Machine-learning estimates, not calculations

formula; functional; remark; result
Cu3Sn(001)/ThCl4(101); ML-predicted r2SCAN+rVV10; this method failed a lab check: work of separation; work of interfacial separation 0.33 J m-2
TaAs2(20-1)/Co2FeAl(100); ML-predicted r2SCAN+rVV10; -; work of interfacial separation 3.16 J m-2
Ir(111)/SrIn2O4(001); ML-predicted r2SCAN+rVV10; this method failed a lab check: work of separation; work of interfacial separation 1.77 J m-2
PrMg2(110)/NaI(100); ML-predicted r2SCAN+rVV10; this method failed a lab check: work of separation; work of interfacial separation 0.46 J m-2
Ni(111)/CoGa3(111); ML-predicted r2SCAN+rVV10; -; work of interfacial separation 3.31 J m-2
Pm-3m Sr3SnO(100) on P6/mmm LaCu2(0001); ML-predicted r2SCAN+rVV10; -; work of interfacial separation 1.84 J m-2
Ce(001) deposited on orthorhombic perovskite-type LaScO3(010); ML-predicted r2SCAN+rVV10; this method failed a lab check: a work of adhesion's change between two substrates; work of separation (WoS) 2.23 J m-2
GaGeTe(0001)/K2S3(110); ML-predicted r2SCAN+rVV10; -; work of interfacial separation 0.21 J m-2
YNi2(110)/ferroelectric orthorhombic HfO2(110); ML-predicted r2SCAN+rVV10; this method failed a lab check: work of separation; work of interfacial separation 2.64 J m-2
CoB(001)/Ru(10-10); ML-predicted r2SCAN+rVV10; -; work of interfacial separation 5.05 J m-2
Im-3m Mo(111) on F-43m GaSb(111)A; ML-predicted r2SCAN+rVV10; this method failed a lab check: work of separation; work of interfacial separation 3.15 J m-2
Te4O9(0001)/KLaTe2(0001); ML-predicted r2SCAN+rVV10; -; work of interfacial separation 0.52 J m-2
PdAs2(110)/bcc W(110); ML-predicted r2SCAN+rVV10; -; work of interfacial separation 3.35 J m-2
Ni3Si(111)/AlSb(111)B; ML-predicted r2SCAN+rVV10; this method failed a lab check: work of separation; work of interfacial separation 2.26 J m-2
Pd7Se2(100)/Ir(111); ML-predicted r2SCAN+rVV10; -; work of interfacial separation 3.33 J m-2
Pt2Ge(11-21)/MoSe2(0001); ML-predicted r2SCAN+rVV10; this method failed a lab check: work of separation; work of interfacial separation 0.64 J m-2